melt-quenched amorphous Ba0.64Mg0.22Ti0.14O1.14 by ML-r2SCAN+rVV10 (remark: a learned potential made the glass) -> tensile modulus 49.9 GPa